Estimated by a model fitted to DFT

| Crystal | Space group | System | Method | Result |
|---|---|---|---|---|
| wurtzite AlN | P63mc | nearest-neighbor pair of a sulfur atom occupying a nitrogen site and molybdenum replacing an aluminum atom | surrogate HSE06 | charge-neutral pair binding energy 1.99 eV |
| beta-Ga2O3 | C2/m | complex of Ta substituting for Ga and a H_i interstitial | estimated HSE06 | binding energy associated with Ta_Ga(+1) + H_i(+1) → Ta_Ga–H_i(+2) -0.37 eV |
| monoclinic HfO2 | P21/c | substitutional W on the Hf sublattice paired with a K atom at an interstitial site | surrogate HSE06 | complex binding energy for total charge +1 0.17 eV |
| beta-Si3N4 | P63/m | nearest-neighbor pair of Ge replacing a Si atom and an As_Si substitution | estimated HSE06 | pair binding energy (As_Si(-1) + Ge_Si(-2) → As_Si–Ge_Si(-3)) -0.51 eV |